Surrogate-model predictions

Calculations on TbHg (100) on an In (001) substrate with surrogate r2SCAN+rVV10 yield a work of separation (WoS) of 2.25 J/m^2.